Estimated by a model fitted to DFT

We ran estimated DFT-HSE06 on the (Ta_Hf + P_O) complex in monoclinic HfO2 in P2_1/c (remark: shallow levels aren't counted) and found that its charge-state transition level (-/0) referenced to the VBM is 4.82 eV.